Ta3B4 on Si(111)
functional: ML-r²SCAN with HSE06 band edges
remark: this method failed a lab check
Ec − EF at the interface: 0.6 eV

H-terminated diamond(100)–Mg2Y interface
functional: ML-r²SCAN with HSE06 band edges
remark: this method failed a lab check
Ec − EF at the interface: 4.4 eV

Ni4B3 on c-BN(110)
functional: ML-r²SCAN with HSE06 band edges
remark: this method failed a lab check
Ec − EF at the interface: 2.8 eV

GaAs(110)–Y2In interface
functional: ML-r²SCAN with HSE06 band edges
remark: this method failed a lab check
Ec − EF at the interface: 0.5 eV

Si(100)–Nb3In interface
functional: ML-r²SCAN with HSE06 band edges
remark: this method failed a lab check
Ec − EF at the interface: 0.3 eV

ZrNi2Ga on AlGaN2(10-10)
functional: ML-r²SCAN with HSE06 band edges
remark: this method failed a lab check
Ec − EF at the interface: 1.8 eV

H-terminated diamond(110)–Ag3In interface
functional: ML-r²SCAN with HSE06 band edges
remark: this method failed a lab check
Ec − EF at the interface: 4.9 eV

GaN(000-1)–Zr5Pb3 interface
functional: ML-r²SCAN with HSE06 band edges
remark: this method failed a lab check
Ec − EF at the interface: 0.6 eV

ScAu on GaP(110)
functional: ML-r²SCAN with HSE06 band edges
remark: this method failed a lab check
Ec − EF at the interface: 1.0 eV

TiAl2 on 3C-SiC(110)
functional: ML-r²SCAN with HSE06 band edges
remark: this method failed a lab check
Ec − EF at the interface: 0.5 eV

AlGaN2(10-10)–Gd interface
functional: ML-r²SCAN with HSE06 band edges
remark: this method failed a lab check; 4f levels left out
Ec − EF at the interface: 1.5 eV

3C-SiC(100)–Sn4As3 interface
functional: ML-r²SCAN with HSE06 band edges
remark: this method failed a lab check
Ec − EF at the interface: 0.3 eV

6H-SiC(000-1)–Y interface
functional: ML-r²SCAN with HSE06 band edges
remark: this method failed a lab check
Ec − EF at the interface: 2.0 eV

NiAs on F-terminated diamond(110)
functional: ML-r²SCAN with HSE06 band edges
remark: this method failed a lab check
Ec − EF at the interface: 1.0 eV

F-terminated diamond(111)–HfH2 interface
functional: ML-r²SCAN with HSE06 band edges
remark: this method failed a lab check
Ec − EF at the interface: 0.6 eV

F-terminated diamond(110)–VCoSi interface
functional: ML-r²SCAN with HSE06 band edges
remark: this method failed a lab check
Ec − EF at the interface: 1.1 eV

Si(110)–RuAl interface, with Pd segregated at the interface
functional: ML-r²SCAN with HSE06 band edges
remark: this method failed a lab check
Ec − EF at the interface: 0.7 eV

AlSb(001)–Zr2Rh interface
functional: ML-r²SCAN with HSE06 band edges
remark: this method failed a lab check
Ec − EF at the interface: 0.9 eV

SrGe on N-terminated diamond(001)
functional: ML-r²SCAN with HSE06 band edges
remark: this method failed a lab check
Ec − EF at the interface: 3.1 eV

AlP(001)–Yb3Ge5 interface
functional: ML-r²SCAN with HSE06 band edges
remark: this method failed a lab check
Ec − EF at the interface: 0.3 eV

AlGaN2(10-10)–Ti3Ir interface
functional: ML-r²SCAN with HSE06 band edges
remark: this method failed a lab check
Ec − EF at the interface: 1.5 eV

Ge(100)–Mg2La interface
functional: ML-r²SCAN with HSE06 band edges
remark: this method failed a lab check
Ec − EF at the interface: 0.3 eV

Ge(100)–CrB interface
functional: ML-r²SCAN with HSE06 band edges
remark: this method failed a lab check
Ec − EF at the interface: 0.6 eV

Ge(111)–LaGe interface
functional: ML-r²SCAN with HSE06 band edges
remark: this method failed a lab check
Ec − EF at the interface: 0.5 eV

InGaP2(001)–Nb3Au2 interface
functional: ML-r²SCAN with HSE06 band edges
remark: this method failed a lab check
Ec − EF at the interface: 0.8 eV

GaN(0001)–Pd2B interface
functional: ML-r²SCAN with HSE06 band edges
remark: this method failed a lab check
Ec − EF at the interface: 1.3 eV

CdS(10-10)–Zr2Rh interface
functional: ML-r²SCAN with HSE06 band edges
remark: this method failed a lab check
Ec − EF at the interface: 0.0 eV

β-Ga2O3(010)–ScPd interface
functional: ML-r²SCAN with HSE06 band edges
remark: this method failed a lab check
Ec − EF at the interface: 0.1 eV

Si(111)–Sc3RuC4 interface
functional: ML-r²SCAN with HSE06 band edges
remark: this method failed a lab check
Ec − EF at the interface: 0.3 eV

diamond(100)–ZrVSi interface
functional: ML-r²SCAN with HSE06 band edges
remark: this method failed a lab check
Ec − EF at the interface: 4.0 eV

Sc3FeC4 on diamond(111)
functional: ML-r²SCAN with HSE06 band edges
remark: this method failed a lab check
Ec − EF at the interface: 4.2 eV

Pt2Te3 on Ge(110)
functional: ML-r²SCAN with HSE06 band edges
remark: this method failed a lab check
Ec − EF at the interface: 0.7 eV